{"compound": "HfS3 (001)/ZnGeN2 (010), coincidence cell 2", "method": "ML-r2SCAN+rVV10 with HSE06 band edges", "hole barrier from HfS3 into ZnGeN2 [eV]": -0.24}